Surrogate-model predictions

crystal	space group	case	method	result
3C-SiC	F-43m	Cu occupying one C site next to an interstitial F atom	ML-estimated HSE06	binding energy at E_F = the conduction band's bottom 0.14 eV
monoclinic ZrO2	P21/c	complex of the C_O substitutional defect and an interstitial K atom at nearest-neighbour separation	ML-estimated HSE06	Fermi-level-dependent binding energy at mid-gap -0.24 eV